Compound, Space group, Functional, Strongest infrared line's intensity [km/mol]
Ca₂Gd₂O₅, "Pm, no. 6", ML-r2SCAN, 1337